| formula | symmetry | system | functional | remark | result |
|---|---|---|---|---|---|
| TaIr₃(110) deposited on Rb₂PtCl₆(100), coincidence cell 3 | - | - | ML-r2SCAN+rVV10 with HSE06 band edges | this method failed a lab check | electron barrier 0.7 eV |
| In3AlO6 | R-3 | (21-34) surface | an ML model of the study of adsorption in HSE06 (starting from r2SCAN's structures) | - | adsorption energy of F by HSE06 0.6 eV |
| Mg₂ZnN₂ | I4/mmm | (101) facet | ML-r2SCAN | - | surface energy 1.2 J/m2 |
| amorphous Se₆₈Ge₁₃Sn₁₂Al₇ | - | - | ML-r2SCAN+rVV10 | a learned potential made the glass | density 4.5 g/cm³ |
| ZrSn₂ | Fddd | - | ML-r2SCAN | - | phonon-limited resistivity at 300 K 15 μΩ cm |
| amorphous Fe50Co27Nb23 | - | - | ML-r2SCAN | a learned potential made the glass | density 8.3 g/cm³ |
| ordered CdSe₀.₂₅Te₀.₇₅ | R3m | - | ML-r2SCAN and r2SCAN+rVV10 | - | electronic permittivity 7.4 |
| RbLuMnTe2Se | Cm | - | ML-r2SCAN and r2SCAN+rVV10 | - | electronic permittivity 5.8 |
| Y21MnFeSn21Rh14 | P1 | - | ML-r2SCAN | - | plasma frequency 1.8 eV |
| Ba₃InIrO₆ | R3̄c | - | ML-r2SCAN | - | mean electron effective mass 0.4 m_e |
| amorphous In₆₅As₂₉S₆ | - | - | ML-r2SCAN+rVV10 | a learned potential made the glass | Young's modulus 45 GPa |
| CuNbO₃ | P1̄ | (102̄) facet, from the bulk band edges | ML-HSE06 | - | ionization energy 6.7 eV |
| TlRu2I3 | C2/m | (100) surface | ML-r2SCAN+rVV10 | - | ionization energy 4.6 eV |
| FeGeMoO₆ | P4₂nm | - | ML-r2SCAN+U | without LO-TO splitting | highest zone-center phonon frequency 827 cm-1 |
| c-BN(110)/Y₃TaO₇(010) heterostructure | - | - | ML-r2SCAN+rVV10 with HSE06 band edges | - | valence offset (film less substrate) -0.4 eV |
| Hg₀.₁₈₇₅Zn₀.₈₁₂₅S₀.₄₃₇₅Se₀.₅₆₂₅/Al₀.₀₆₂₅Ga₀.₉₃₇₅As₀.₅P₀.₅ heterojunction grown on Zn₀.₄₃₇₅Cd₀.₅₆₂₅S(001) | - | - | ML-HSE06 + SOC | this method failed a lab check | electron barrier from the first layer into the second 0.5 eV |